TiSe2/1L-HfS2 contact by ML-r2SCAN+rVV10 => unrelaxed work of adhesion 0.3 J/m2